Task: estimate the ML model of a dielectric-dependent hybrid with spin–orbit coupling result for the Sr₀.₅Pb₀.₅HfO₃–Ba₀.₅Pb₀.₅ZrO₃ heterointerface on KTa₀.₂₅Nb₀.₇₅O₃(001) (remark: this method failed a lab check).
Answer: valence band lineup (Sr₀.₅Pb₀.₅HfO₃ measured from Ba₀.₅Pb₀.₅ZrO₃) 0.09 eV

Q: What does an ML model of a dielectric-dependent hybrid with spin–orbit coupling give for the CaSn₀.₅Ge₀.₅O₃–YScO₃ heterointerface on SrTiO₃(001) (remark: this method failed a lab check)?
A: The valence band lineup (CaSn₀.₅Ge₀.₅O₃ measured from YScO₃) is -0.73 eV.

Task: estimate the ML model of a dielectric-dependent hybrid with spin–orbit coupling result for Sr0.5Pb0.5Sn0.75Ti0.25O3/SrSn0.5Ge0.5O3 on SrSnO3(001) (remark: this method failed a lab check).
Answer: valence band lineup (Sr₀.₅Pb₀.₅Sn₀.₇₅Ti₀.₂₅O₃ measured from SrSn₀.₅Ge₀.₅O₃) 0.91 eV

Task: estimate the ML model of a dielectric-dependent hybrid with spin–orbit coupling result for the Ca₀.₅Pb₀.₅TiO₃–BaTiO₃ heterointerface on SrTiO₃(001) (remark: this method failed a lab check).
Answer: valence band lineup (Ca₀.₅Pb₀.₅TiO₃ measured from BaTiO₃) 1.10 eV

Task: estimate the ML model of a dielectric-dependent hybrid with spin–orbit coupling result for the KTaO₃–Ba₀.₅Pb₀.₅SnO₃ heterointerface on NdScO₃(001) (remark: this method failed a lab check).
Answer: valence band lineup (KTaO₃ measured from Ba₀.₅Pb₀.₅SnO₃) -0.17 eV

Q: What does an ML model of a dielectric-dependent hybrid with spin–orbit coupling give for the NaNb₀.₇₅Sb₀.₂₅O₃–Ca₀.₅Pb₀.₅Sn₀.₇₅Ge₀.₂₅O₃ heterointerface on SrTiO₃(001) (remark: this method failed a lab check)?
A: The valence band lineup (NaNb₀.₇₅Sb₀.₂₅O₃ measured from Ca₀.₅Pb₀.₅Sn₀.₇₅Ge₀.₂₅O₃) is -1.21 eV.

Q: What does an ML model of a dielectric-dependent hybrid with spin–orbit coupling give for the β-(Al₀.₃₇₅Ga₀.₆₂₅)₂O₃–β-AlGaO₃ heterointerface on β-Al₀.₅Ga₁.₅O₃(2̄01) (remark: this method failed a lab check)?
A: The valence band lineup (β-Al₀.₇₅Ga₁.₂₅O₃ measured from β-AlGaO₃) is 0.08 eV.

Task: estimate the ML model of a dielectric-dependent hybrid with spin–orbit coupling result for the β-Al₁.₂₅In₀.₅Ga₀.₂₅O₃–β-(Al₀.₇₅Ga₀.₂₅)₂O₃ heterointerface on β-In₀.₂₅Ga₁.₇₅O₃(001) (remark: this method failed a lab check).
Answer: valence band lineup (β-Al₁.₂₅In₀.₅Ga₀.₂₅O₃ measured from β-Al₁.₅Ga₀.₅O₃) 0.12 eV